Machine-learned estimates follow: all values approximate what the named method would give, and none is a calculation or measurement. Some random noise has been added.

Modelling W-ended CuAl2-structured W$_2$B (001) covered first with a sheet density of 1.3e15 N atoms per cm² and then with Pd (001) (remark: this method has passed no lab check, and failed one on pairs that react) with surrogate r2SCAN+rVV10, one finds that the relaxed film-substrate work of separation is 2.1 J/m^2.
For reference, the surrogate r²SCAN film-substrate work of separation (including relaxation, with the impurity remaining on the surface where it is more stable) for an overlayer of Ca (111) on TaN-ended ε-Fe2N-structured Ta$_2$N (-12-11) with 8.8 atoms/nm² of B at the buried interface (remark: not checked against measurements) is 2.58 J/m^2.
The surrogate r2SCAN+rVV10 result for the impurity-modified work of separation of Ir (111)/rutile-structured RuO$_2$ (101) with H at a coverage of 0.20 ML between film and substrate (remark: this method has passed no lab check, and failed one on pairs that react) is 2.0 J/m^2.
Applied to W (110) bonded to Ti-ended Mn5Si3-structured Ti$_5$Si$_3$ (0001) with 1.0e15 S atoms per square centimetre in between (remark: this method has passed no lab check, and failed one on pairs that react), surrogate r2SCAN+rVV10 gives the relaxed separation work (lower of the values for leaving the impurity on the film or on the substrate) as 2.1 J/m^2.
Surrogate r²SCAN puts the relaxed work of separation (impurity left on the energetically preferred surface) for an interface holding 6.3e14 O atoms per square centimetre between Co (0001) and N-ended δ-MoN-structured MoN (11-20) (remark: not checked against measurements) at 0.8 J/m^2.
For a layer of Au (001) on a substrate of SiO$_2$ (101) (α-cristobalite type) with an amount of Al equivalent to 0.43 ML sandwiched between them (remark: this method failed a lab check: a work of adhesion's change between two substrates), we find the surrogate r2SCAN+rVV10 relaxed separation work to be 0.3 J/m^2.
Applied to an overlayer of NiAl (110) on C40-structured VSi$_2$ (11-21) with a sheet density of 7.6e14 Cr atoms per cm² at the buried interface (remark: not checked against measurements), surrogate r²SCAN gives the work of separation (relaxed, with the impurity staying on whichever surface gives the lower energy) as 2.92 J/m^2.
The table lists the surrogate r²SCAN relaxed work of separation for RuAl (110) on spinel-structured MgAl$_2$O$_4$ (001) with Cl at 8.4 atoms per nm² trapped beneath the film (remark: not checked against measurements) as about 0.04 J/m^2.
The surrogate r²SCAN functional places the work of separation (relaxed separated slabs minus the joined interface, per unit area, with the impurity on its preferred side) for an overlayer of Au (111) on delafossite-structured PdCoO$_2$ (01-12) with an amount of Mg equivalent to 0.75 ML at the buried interface (remark: not checked against measurements) at 2.6 J/m^2.
For a system consisting of delafossite-structured PtCoO$_2$ (11-20) covered first with 6.1e14 F atoms per square centimetre and then with Ir (111) (remark: not checked against measurements), the surrogate r²SCAN relaxed separation work is 1.18 J/m^2.
For a system consisting of the TiAl (101)-on-HfO$_2$ (111) (baddeleyite type) interface carrying H at an areal density of 7.2 nm^-2 (remark: this method failed a lab check: a work of adhesion's change between two substrates), the surrogate r2SCAN+rVV10 film-substrate work of separation (including relaxation, with the impurity remaining on the surface where it is more stable) is 1.19 J/m^2.
Within the surrogate r²SCAN approximation, the work of adhesion (energy per area to part the interface into relaxed surfaces, leaving the impurity where the energy is lower) for the Ir (111)-on-ZrO$_2$ (001) (baddeleyite type) interface carrying an amount of Cr equivalent to 1/2 ML (remark: not checked against measurements) takes the value 2.0 J/m^2.
We consider CuPd (110) on delafossite-structured PtCoO$_2$ (11-20) with 1.1e15 S atoms per square centimetre between them (remark: not checked against measurements), for which the surrogate r²SCAN relaxed film-substrate work of separation is about 1.2 J/m^2.
As for Ni (111) bonded to rutile-structured RuO$_2$ (110) with 5.1e14 S atoms per square centimetre in between (remark: not checked against measurements), the separation energy per unit area (after relaxation, impurity kept on the side that minimizes the energy) with surrogate r²SCAN comes out at 1.4 J/m^2.
For the separation energy per unit area (after relaxation, impurity kept on the side that minimizes the energy) for Al (111) in contact with MgB-ended aluminium diboride-structured MgB$_2$ (10-14) across an interface containing 6.8e14 N atoms per square centimetre (remark: not checked against measurements), the surrogate r²SCAN value is about 2.02 J/m^2.
The relaxed work of separation (impurity left on the energetically preferred surface) that surrogate r2SCAN+rVV10 assigns to Pd (001) on rutile-structured RuO$_2$ (110) with C at an areal density of 9.2 nm^-2 between them (remark: this method has passed no lab check, and failed one on pairs that react) is 2.2 J/m^2.
With exchange and correlation described by surrogate r²SCAN, the relaxed work of separation (impurity left on the energetically preferred surface) for an interface holding 3.1 H atoms per square nanometre between W (110) and Ti-ended Mn5Si3-structured Ti$_5$Si$_3$ (0001) (remark: not checked against measurements) is 3.0 J/m^2.
